- FeCoGaGe (F-43m), Ge and Ga on each other's sites, charge: 0: ML-r2SCAN meta-GGA energy to exchange two nearby atoms 0.06 eV
- TaRh2 (Fd-3m), Rh and Ta on each other's sites, charge: 0: ML-r2SCAN meta-GGA energy to exchange two nearby atoms 1.18 eV
- orthorhombic BaCu₂GeTe₄ (#31), one copper and one barium atom with their lattice sites swapped, charge: 0: ML-r2SCAN meta-GGA energy to exchange two nearby atoms 2.21 eV
- cubic AuPd (#221), one gold and one palladium atom with their lattice sites swapped, charge: 0: ML-r2SCAN meta-GGA energy to exchange two nearby atoms 0.43 eV
- Mg3In2Se6 (Cc), In and Mg on each other's sites, charge: 0: ML-r2SCAN+rVV10 energy to exchange two nearby atoms 0.27 eV
- orthorhombic Cu₃Be₈Sc₃Mg₄ (#65), one scandium and one copper atom with their lattice sites swapped, charge: 0: ML-r2SCAN meta-GGA energy to exchange two nearby atoms 2.00 eV
- Sr2BeSb2 (Pnma), Sb and Sr on each other's sites, charge: 0: ML-r2SCAN meta-GGA energy to exchange two nearby atoms 4.81 eV
- Co2Au5 (P63/mmc), Au and Co on each other's sites, charge: 0: ML-r2SCAN meta-GGA energy to exchange two nearby atoms 0.09 eV
- cubic ordered ZnSe₀.₈₇₅Te₀.₁₂₅ (#216), one tellurium and one selenium atom with their lattice sites swapped, charge: 0: ML-r2SCAN meta-GGA energy to exchange two nearby atoms -0.02 eV
- Yb3Si5 (P-62m), Yb and Si on each other's sites, charge: 0: ML-r2SCAN meta-GGA energy to exchange two nearby atoms 3.13 eV
- cubic TiMo₃ (#223), one titanium and one molybdenum atom with their lattice sites swapped, charge: 0: ML-r2SCAN meta-GGA energy to exchange two nearby atoms 0.24 eV
- monoclinic B₈Pt₃Rh₉ (#6), one boron and one rhodium atom with their lattice sites swapped, charge: 0: ML-r2SCAN meta-GGA energy to exchange two nearby atoms 3.20 eV
- tetragonal InSc₂Ge₂ (#127), one scandium and one indium atom with their lattice sites swapped, charge: 0: ML-r2SCAN meta-GGA energy to exchange two nearby atoms 1.24 eV
- orthorhombic Sr₃Ti₃SiPbO₁₂ (#62), one strontium and one titanium atom with their lattice sites swapped, charge: 0: ML-r2SCAN meta-GGA energy to exchange two nearby atoms 3.51 eV
- Y2Rh2Zn (Immm), Rh and Zn on each other's sites, charge: 0: ML-r2SCAN meta-GGA energy to exchange two nearby atoms 0.91 eV
- monoclinic AgK₃F₇ (#8), one silver and one potassium atom with their lattice sites swapped, charge: 0: ML-r2SCAN meta-GGA energy to exchange two nearby atoms 0.99 eV
- orthorhombic copper(I) tetrathiophosphate (Cu₃PS₄) (#31), one phosphorus and one sulfur atom with their lattice sites swapped, charge: 0: ML-r2SCAN meta-GGA energy to exchange two nearby atoms 3.05 eV
- Ni2Se (P4/nmm), Ni and Se on each other's sites, charge: 0: ML-r2SCAN meta-GGA energy to exchange two nearby atoms 3.22 eV
- tetragonal B₂AlAs₃ (#119), one aluminum and one boron atom with their lattice sites swapped, charge: 0: ML-r2SCAN+rVV10 energy to exchange two nearby atoms 0.81 eV
- orthorhombic Cu₂La₃O₇ (#63), one lanthanum and one copper atom with their lattice sites swapped, charge: 0: ML-r2SCAN+U energy to exchange two nearby atoms 3.56 eV
- ZnIn2HfN4 (Pmn21), Zn and Hf on each other's sites, charge: 0: ML-r2SCAN+rVV10 energy to exchange two nearby atoms 1.00 eV
- orthorhombic SnCr₂Se₅ (#52), one selenium and one tin atom with their lattice sites swapped, charge: 0: ML-r2SCAN meta-GGA energy to exchange two nearby atoms 3.20 eV
- monoclinic Ti₂CrN₃ (#12), one chromium and one titanium atom with their lattice sites swapped, charge: 0: ML-r2SCAN meta-GGA energy to exchange two nearby atoms -0.12 eV
- orthorhombic AlScBeO₄ (#62), one scandium and one aluminum atom with their lattice sites swapped, charge: 0: ML-r2SCAN meta-GGA energy to exchange two nearby atoms 0.61 eV
- cubic CuFe₄Al₆ (#216), one iron and one copper atom with their lattice sites swapped, charge: 0: ML-r2SCAN meta-GGA energy to exchange two nearby atoms 0.04 eV
- Mn9V2Zn2Ga4Cu (P4/mmm), Mn and Zn on each other's sites, charge: 0: ML-r2SCAN meta-GGA energy to exchange two nearby atoms 0.20 eV
- monoclinic magnesium tetraphosphide (MgP₄) (#9), one magnesium and one phosphorus atom with their lattice sites swapped, charge: 0: ML-r2SCAN meta-GGA energy to exchange two nearby atoms 2.50 eV
- Ca5V3O13 (P-6), O and Ca on each other's sites, charge: 0: ML-r2SCAN meta-GGA energy to exchange two nearby atoms 4.95 eV
- hexagonal SnGaTi₄N₂ (#187), one gallium and one titanium atom with their lattice sites swapped, charge: 0: ML-r2SCAN meta-GGA energy to exchange two nearby atoms 3.05 eV
- orthorhombic AlPbB (#63), one aluminum and one lead atom with their lattice sites swapped, charge: 0: ML-r2SCAN meta-GGA energy to exchange two nearby atoms 1.58 eV
- YbMnGe (P-62m), Mn and Ge on each other's sites, charge: 0: ML-r2SCAN meta-GGA energy to exchange two nearby atoms 2.10 eV
- hexagonal tantalum disilicide (TaSi₂) (#180), one silicon and one tantalum atom with their lattice sites swapped, charge: 0: ML-r2SCAN meta-GGA energy to exchange two nearby atoms 4.89 eV